# Neural-network predictions (not simulated directly)

Task: estimate the ML-r2SCAN+rVV10 result for cubic SiC2N4 (110) on aragonite-type NdBO3 (100) (remark: this method failed a lab check).
Answer: work of separation 0.90 J m⁻²

Task: estimate the ML-r²SCAN result for AlZn2ZrHf (space group Amm2, orthorhombic).
Answer: plasma frequency ωp 3.42 eV

Q: What does ML-r²SCAN give for Zr3Mg2N5 (021) (space group Cmmm, orthorhombic)?
A: The vacuum work function is 2.42 eV.

Task: estimate the ML-HSE06 result for Fr2Ag2TiSe4 (space group C222).
Answer: estimated energy gap 2.35 eV

Task: estimate the ML-r2SCAN+U result for GaCuAg2O4 (space group P2/m, monoclinic).
Answer: bulk modulus 152 GPa

Q: What does ML-r²SCAN give for the crystalline Mo3TiC4–amorphous HfO2 interface (remark: a learned potential made the glass)?
A: The unrelaxed interfacial separation energy per unit area is 1.34 J m⁻².

Task: estimate the ML-GGA-PBEsol result for La8RhIn7C16 (space group P-1, triclinic).
Answer: estimated energy gap 0.00 eV

Task: estimate the ML-r²SCAN result for yttrium oxytungstate (space group P42/mnm, tetragonal).
Answer: hole mass 2.34 m₀

Q: What does ML-r2SCAN+U give for Co8Mn3CaO16 (space group Imma, orthorhombic)?
A: The average electron effective mass is 1.22 m₀.

Task: estimate the ML-r²SCAN result for Mg2CaCl6 (space group P-31m, trigonal).
Answer: formation energy from the elements -2.38 eV per atom

Task: estimate the ML-r2SCAN+D3 result for a-Ga10As21Se69 (at.%) (remark: a learned potential made the glass).
Answer: estimated electronic band gap ignoring tail states 1.49 eV

Task: estimate the ML-r2SCAN+rVV10 result for monoclinic MoO2 (10-1) on cubic TiN (100) (remark: this method failed a lab check).
Answer: work of separation 1.63 J m⁻²

Q: What does ML-r²SCAN give for Cs10MnGa9O20(OH)4 (space group P1) (temperature: 300)?
A: The isotope-pure κph at T = 300 K, averaged over directions (BTE, r2SCAN) is 0.78 W/(m·K).

Q: What does ML-r2SCAN+rVV10 give for SrMoO4 (001) with a Li (110) overlayer (remark: this method failed a lab check)?
A: The work of separation is 1.06 J m⁻².

Task: estimate the ML-r2SCAN+rVV10 result for amorphous Hf91Ge9 oxide (remark: a learned potential made the glass).
Answer: Young's modulus 144 GPa

Q: What does ML-r2SCAN+rVV10 with HSE06 band edges give for the point defect Cl(Se) in TeSe5 (space group C2, monoclinic) (in the growth that favours it most) (remark: further charges may be stable)?
A: The formation energy with the Fermi level at midgap is 1.32 eV.